# ML estimates for real and hypothetical materials

formula & functional & remark & Young's modulus [GPa] \\
\hline
Zr₀.₆₅Fe₀.₁₉B₀.₁₆ glass & ML-r2SCAN & a learned potential made the glass; the modulus is about 15% above a fully relaxed glass's & 85 \\
amorphous Si66H16N11C7 at 2.198 g/cm³ & ML-r2SCAN+rVV10 & a learned potential made the glass & 105 \\
amorphous Sb34In23Se43 & ML-r2SCAN+rVV10 & a learned potential made the glass & 30.6 \\
amorphous Pt55Ba27Zr18 oxide & ML-r2SCAN+rVV10 & a learned potential made the glass & 58 \\
Sn₀.₅₁Si₀.₃₆Zn₀.₁₃O₁.₈₇ glass & ML-r2SCAN+rVV10 & a learned potential made the glass & 92 \\
amorphous Te87Ge13 oxide & ML-r2SCAN+rVV10 & a learned potential made the glass & 47.0 \\
Fe₀.₅₅W₀.₁₇P₀.₂₈ glass & ML-r2SCAN & a learned potential made the glass; the modulus is about 15% above a fully relaxed glass's & 162 \\
Ni₀.₇₉Al₀.₀₈Fe₀.₀₈Nb₀.₀₅ glass & ML-r2SCAN & a learned potential made the glass; the modulus is about 15% above a fully relaxed glass's & 131 \\
AlHfMgSiOxNy glass (Al:Hf:Mg:Si = 70:20:6:4, O:N = 95:5) & ML-r2SCAN+rVV10 & a learned potential made the glass & 154 \\
Hf₀.₅₇Zr₀.₂₂La₀.₁₂Al₀.₀₉O₁.₈₉₅ glass & ML-r2SCAN+rVV10 & a learned potential made the glass & 135 \\
SiAlOxNy glass (Si:Al = 56:44, O:N = 50:50) & ML-r2SCAN+rVV10 & a learned potential made the glass & 181 \\
Si–Te–Se glass (30 at.% Si, 10 at.% Te and 60 at.% Se) & ML-r2SCAN+rVV10 & a learned potential made the glass & 12.4 \\
La₀.₂₄Sb₀.₃₅Se₀.₄₁ glass & ML-r2SCAN+rVV10 & a learned potential made the glass & 36.6 \\
Ti₀.₃₈La₀.₂₆Zr₀.₂Al₀.₁₆O₁.₇₉ glass & ML-r2SCAN+rVV10 & a learned potential made the glass & 111 \\
ZrBOxNy glass (Zr:B = 72:28, O:N = 34:66) & ML-r2SCAN+rVV10 & a learned potential made the glass & 144 \\
Zr₀.₄₁W₀.₂B₀.₃₉ glass & ML-r2SCAN & a learned potential made the glass; the modulus is about 15% above a fully relaxed glass's & 178 \\
Zr₀.₄₄Hf₀.₂₆Ca₀.₁₆Mo₀.₁₄ glass & ML-r2SCAN & a learned potential made the glass; the modulus is about 15% above a fully relaxed glass's & 53 \\
Si₀.₄₂Ta₀.₃₁Zr₀.₂₇O₂.₁₅₅ glass & ML-r2SCAN+rVV10 & a learned potential made the glass & 79 \\
amorphous Ni81Cu13Si6 & ML-r2SCAN & a learned potential made the glass; the modulus is about 15% above a fully relaxed glass's & 122 \\
Te₀.₇₅Zn₀.₁Sn₀.₁Ga₀.₀₅O₁.₈₇₅ glass & ML-r2SCAN+rVV10 & a learned potential made the glass & 50.3 \\
Al₀.₇₃Mg₀.₂₃Si₀.₀₄O₁.₄₀₅ glass & ML-r2SCAN+rVV10 & a learned potential made the glass & 141 \\
amorphous Fe46Co34B20 & ML-r2SCAN & a learned potential made the glass; the modulus is about 15% above a fully relaxed glass's & 179 \\
Si₀.₆₅Bi₀.₃₅O₁.₈₂₅ glass & ML-r2SCAN+rVV10 & a learned potential made the glass & 55 \\
amorphous P54Ir46 oxynitride with 41% N & ML-r2SCAN+rVV10 & a learned potential made the glass & 110 \\